Estimates, from a fitted model

For each compound: ML-estimated bandgap [eV]; ML-estimated average atomic volume [Å³]; ML-estimated bulk modulus [GPa]
Ag0.85Rb0.15BiSeO | 1.0 20 59
sodium tetrathiotantalate | 3.1 23 24
AlAs0.23Sb0.77 | 1.6 27 60
Cu2Sn0.55Si0.45S3 (#9) | 1.4 19.0 77
BaZr0.9Fe0.1O3 | 3.0 14.5 150
ScRbTe2 (#166) | 1.7 34 32
EuLi2S4Sn | 2.2 22 41
Sm2CoRuO6 | 0.60 11.8 170
CsNb3Se2O12 (#164) | 3.5 15.4 54
CrBr0.3Cl2.7 (#148) | 2.0 22 22
Ca2HfO4 | 5.9 13.2 130
Na5ClO6 (#167) | 4.7 12.6 42
Ge0.4S0.6 | 2.4 23 20
La2Co2Te2O3 | 1.2 18.5 69
InPr6Se16Si4Cl5 | 2.2 26 42
Tb3AsS5Br2 | 2.3 24 45
K2BaGeSe4 | 2.8 31 23
MoSe0.59S1.41 | 1.8 18.3 55
Sr3Te8Sn2Ag2 | 0.8 32 33
Na2.76Ag0.24AsS4 | 2.5 23 25
K3NaSn3S8 | 2.7 27 20
Sn0.76Pb2.24O4 | 2.6 16.6 54
CsLuTe3O8 | 3.5 17.8 35
LiBa2Ni2N3 | 0.62 17.1 65
KPrCdTe3 | 1.8 35 21
K3Nd6Se10Cl | 2.2 29 40
Mg2BiVO6 | 2.9 12.9 79
La4Er3Sc3Si2O19 | 5.6 13.4 150
InHg4P3.1Br2.9 | 1.9 26 31
NaCdO2 | 2.8 12.7 80
CdCl0.04F1.96 | 6.8 13.2 100
La4InAsS9 | 2.3 24 55